Surrogate-model predictions

We ran ML-r2SCAN+rVV10 on hexagonal Zr(0001) on top of cubic ScPd₃(111) and found that its work of separation per unit area is 3.92 J m⁻².
When orthorhombic HfSi(110) on top of tetragonal In(001) is calculated with ML-r2SCAN+rVV10, the work of separation per unit area is 1.65 J m⁻².
When orthorhombic ZrGe₂(021) on top of cubic BaSnO₃(110) is calculated with ML-r2SCAN+rVV10 (remark: this method failed a lab check: work of separation), the work of separation per unit area is 1.58 J m⁻².
When orthorhombic TiSi(210) on top of monoclinic HfS₃(001) is calculated with ML-r2SCAN+rVV10 (remark: this method failed a lab check: work of separation), the work of separation per unit area is 1 J m⁻².
When hexagonal Hf₅Ge₃(101̄0) on top of cubic Ge(110) is calculated with ML-r2SCAN+rVV10 (remark: this method failed a lab check: work of separation), the work of separation per unit area is 3.05 J m⁻².
We ran ML-r2SCAN+rVV10 on tetragonal PaAs₂(001) on top of orthorhombic PtGe(001) and found that its work of separation per unit area is 1.51 J m⁻².
We ran ML-r2SCAN+rVV10 on cubic Rh(111) on top of monoclinic Gd₃BiO₃(201̄) (remark: this method failed a lab check: work of separation) and found that its work of separation per unit area is 3.2 J m⁻².
When cubic KF(100) on top of cubic Rb₂Se(110) is calculated with ML-r2SCAN+rVV10, the work of separation per unit area is 0.23 J m⁻².
We ran ML-r2SCAN+rVV10 on P63/mmc PtSb(10-10) on P-6m2 NbN(10-11) and found that its work of separation per unit area is 2.29 J m⁻².
When Pnnm PtGe2(110) on Cmce KO(010) is calculated with ML-r2SCAN+rVV10 (remark: this method failed a lab check: work of separation), the work of separation per unit area is 0.46 J m⁻².
When cubic Ca(111) on top of rhombohedral Ba₃As₂O₈(0001) is calculated with ML-r2SCAN+rVV10 (remark: this method failed a lab check: work of separation), the work of separation per unit area is 0.61 J m⁻².
When trigonal SnS₂(0001) on top of rhombohedral SbI₃(0001) is calculated with ML-r2SCAN+rVV10, the work of separation per unit area is 0.2 J m⁻².
We ran ML-r2SCAN+rVV10 on tetragonal TaNi₂(110) on top of tetragonal MoSi₂(101) and found that its work of separation per unit area is 4.35 J m⁻².
We ran ML-r2SCAN+rVV10 on hexagonal PtSn(101̄1) on top of tetragonal BaTiO₃(100) (remark: this method failed a lab check: work of separation) and found that its work of separation per unit area is 1.19 J m⁻².
We ran ML-r2SCAN+rVV10 on orthorhombic TiSi(001) on top of cubic HfMo₂(100) and found that its work of separation per unit area is 3.9 J m⁻².
We ran ML-r2SCAN+rVV10 on hexagonal Os(101̄0) on top of trigonal Ni₂In₃(101̄0) and found that its work of separation per unit area is 4.42 J m⁻².
When Pm-3m ZrIr3(111) on P4mm BaTiO3(100) is calculated with ML-r2SCAN+rVV10 (remark: this method failed a lab check: work of separation), the work of separation per unit area is 2 J m⁻².
When orthorhombic SrRuO₃(010) on top of cubic YPt₂(100) is calculated with ML-r2SCAN+rVV10, the work of separation per unit area is 4.71 J m⁻².
When Ca(111) on Al-ended LiAlO2(101) (γ-LiAlO2 structure) is calculated with ML-r2SCAN+rVV10 (remark: this method failed a lab check: a work of adhesion's change between two substrates), the interface separation energy is 2.21 J m⁻².
When orthorhombic Sr₂Si(001) on top of orthorhombic BaCu₄S₃(010) is calculated with ML-r2SCAN+rVV10, the work of separation per unit area is 1.01 J m⁻².
When hexagonal V₂AlC(0001) on top of tetragonal SrWO₄(101) is calculated with ML-r2SCAN+rVV10 (remark: this method failed a lab check: work of separation), the work of separation per unit area is 1.12 J m⁻².
When hexagonal V₂AlC(0001) on top of cubic VIr₃(110) is calculated with ML-r2SCAN+rVV10, the work of separation per unit area is 5.84 J m⁻².
We ran ML-r2SCAN+rVV10 on cubic NbRh₃(100) on top of monoclinic NbTe₂(201̄) and found that its work of separation per unit area is 2.02 J m⁻².
When R-3c AlF3(10-14) on Pn-3m Ag2O(110) is calculated with ML-r2SCAN+rVV10, the work of separation per unit area is 0.76 J m⁻².
We ran ML-r2SCAN+rVV10 on cubic LaMg₃(111) on top of rhombohedral CaMgC₂O₆(101̄4) (remark: this method failed a lab check: work of separation) and found that its work of separation per unit area is 0.7 J m⁻².
We ran ML-r2SCAN+rVV10 on hexagonal Mn₅Ge₃(101̄0) on top of tetragonal BaZrN₂(001) (remark: this method failed a lab check: work of separation) and found that its work of separation per unit area is 0.87 J m⁻².
When cubic ScNi₂(100) on top of tetragonal In(001) is calculated with ML-r2SCAN+rVV10, the work of separation per unit area is 2.7 J m⁻².
When hexagonal Ti₂GaC(0001) on top of cubic Fe(110) is calculated with ML-r2SCAN+rVV10, the work of separation per unit area is 4.9 J m⁻².
We ran ML-r2SCAN+rVV10 on hexagonal Hf(101̄1) on top of hexagonal Cd(101̄1) and found that its work of separation per unit area is 2.97 J m⁻².
We ran ML-r2SCAN+rVV10 on tetragonal TlInTe₂(110) on top of hexagonal LaSeF(101̄2) and found that its work of separation per unit area is 0.81 J m⁻².
When tetragonal HfH₂(101) on top of tetragonal Cu₂CdSnS₄(001) is calculated with ML-r2SCAN+rVV10 (remark: this method failed a lab check: work of separation), the work of separation per unit area is 1.29 J m⁻².
When TiN(001)/ilmenite-structured ZnTiO₃(0001) is calculated with ML-r2SCAN+rVV10 (remark: this method failed a lab check: a work of adhesion's change between two substrates), the interface separation energy is 1.01 J m⁻².